Estimates, from a fitted model

# ML-estimated average volume per atom [Å³]; ML-estimated incompressibility [GPa]; ML-estimated heat of formation [eV/atom]
Ba2Bi2MgPtO8 | 15.06 97 -1.99
CsYS2O8 | 15.64 33.3 -2.36
ScYb4NO10 | 12.50 144 -3.22
CaCs5F15Zn4 | 17.22 43.0 -3.05
BeTaCuS3 | 15.92 96 -0.99
Hf3As4Au7 | 18.41 127 -0.49
Sr2Al3Ni | 23.6 51 -0.37
CoC8O5 | 16.46 21.4 -0.30
LiCoVHO5 | 10.06 74 -1.90
Co6Ni16As7 | 11.84 176 -0.28
Ti5Al3Cu | 16.13 116 -0.36
B14H18GeI6Ru2 (Ccc2) | 14.84 17.1 -0.22
SmLiV6C4O23 | 12.99 59 -2.22
CdH7Zr6I2FSe | 15.60 56 -0.97
LiScGe | 17.53 70 -0.77
VWO5 | 13.59 35.0 -2.29
Hg2P | 22.8 39.5 0.03
S2F2O3 | 15.90 9.0 -1.38
Li0.2MgP1.6As0.4 | 20.2 52 -0.53
FeN2TeO2Br5 | 26.7 12.6 -0.42
Na5CuAs2 | 23.6 29.4 -0.47
Eu4Ir0.8Ge0.2 (I41/amd) | 35.9 25.1 -0.38
Mn4FeTeBr2O7 (P21/m) | 15.19 70 -1.66
Ni2SbClO4 | 13.26 84 -1.39
K2RbErAs2O8 | 16.30 51 -2.34
ZnNF7 | 12.99 16.4 -1.32
Ba3NaW2O9 | 14.39 96 -2.83
K2Sn3HgSe8 | 30.5 18.9 -0.65
Al3Rh | 15.03 138 -0.67
ErCo3In7 | 19.50 92 -0.22
YbSiIr2 | 15.91 210 -0.90
ScGeAu2 | 17.41 122 -0.59